Output of a DFT surrogate for known or invented materials (not calculations)

film of K(110) on BaO-terminated BaZrO3(001) by ML-r²SCAN+rVV10 (remark: this method failed a lab check) -> interface separation energy 0.30 J m⁻²
film of Al(001) on Mo-terminated SrMoO3(001) by ML-r²SCAN+rVV10 (remark: this method failed a lab check) -> interface separation energy 2.02 J m⁻²
film of Al(111) on VC(110) by ML-r²SCAN+rVV10 (remark: this method failed a lab check) -> interface separation energy 3.78 J m⁻²
film of CuPd(110) on BaO-terminated BaTiO3(001) by ML-r²SCAN+rVV10 (remark: this method failed a lab check) -> interface separation energy 0.82 J m⁻²
Ag(111) on MoSi2(110) (molybdenum disilicide structure) by ML-r²SCAN+rVV10 (remark: this method failed a lab check) -> interface separation energy 2.15 J m⁻²
film of Be(0001) on NaF(001) by ML-r²SCAN+rVV10 (remark: this method failed a lab check) -> interface separation energy 0.24 J m⁻²
film of Pd(111) on LaPO4(001) by ML-r²SCAN+rVV10 (remark: this method failed a lab check) -> interface separation energy 0.86 J m⁻²
film of Be(0001) on Mo-terminated Mo3Si(110) by ML-r²SCAN+rVV10 (remark: this method failed a lab check) -> interface separation energy 4.03 J m⁻²
film of W(110) on S-terminated Ti2SC(0001) by ML-r²SCAN+rVV10 (remark: this method failed a lab check) -> interface separation energy 3.16 J m⁻²
film of Ag(001) on 4H-structured SiC(11−20) by ML-r²SCAN+rVV10 (remark: this method failed a lab check) -> interface separation energy 1.85 J m⁻²
film of Y(0001) on polar orthorhombic hafnia-structured ZrO2(100) by ML-r²SCAN+rVV10 (remark: this method failed a lab check) -> interface separation energy 2.47 J m⁻²
Bi(0001) on SrO(001) (rock salt structure) by ML-r²SCAN+rVV10 (remark: this method failed a lab check) -> interface separation energy 0.36 J m⁻²
CuAu(101) on YAlO3(001) (orthorhombic perovskite structure) by ML-r²SCAN+rVV10 (remark: this method failed a lab check) -> interface separation energy 1.11 J m⁻²
Cr(110) on HfSiO4(100) (zircon structure) by ML-r²SCAN+rVV10 (remark: this method failed a lab check) -> interface separation energy 1.45 J m⁻²
K(110) on TaN(110) (rock salt structure) by ML-r²SCAN+rVV10 (remark: this method failed a lab check) -> interface separation energy 1.30 J m⁻²
Ir(001) on VB(101) (CrB structure) by ML-r²SCAN+rVV10 (remark: this method failed a lab check) -> interface separation energy 5.50 J m⁻²
Au(001) on Ti-ended Ti2AlC(0001) (211 MAX structure) by ML-r²SCAN+rVV10 (remark: this method failed a lab check) -> interface separation energy 4.57 J m⁻²
film of Fe(110) on Al-terminated Ti2AlC(0001) by ML-r²SCAN+rVV10 (remark: this method failed a lab check) -> interface separation energy 3.87 J m⁻²
film of Cu(001) on YF3(111) by ML-r²SCAN+rVV10 (remark: this method failed a lab check) -> interface separation energy 0.60 J m⁻²
film of Bi(0001) on Mo2C(110) by ML-r²SCAN+rVV10 (remark: this method failed a lab check) -> interface separation energy 1.99 J m⁻²
film of Cu(111) on LaScO3(100) by ML-r²SCAN+rVV10 (remark: this method failed a lab check) -> interface separation energy 1.18 J m⁻²
Cu(111) on Zr-ended ZrB2(0001) (aluminium diboride structure) by ML-r²SCAN+rVV10 (remark: this method failed a lab check) -> interface separation energy 4.09 J m⁻²
film of Ni(111) on ZnWO4(010) by ML-r²SCAN+rVV10 (remark: this method failed a lab check) -> interface separation energy 1.15 J m⁻²
film of Al3Sc(111) on MgCO3(10−14) by ML-r²SCAN+rVV10 (remark: this method failed a lab check) -> interface separation energy 0.46 J m⁻²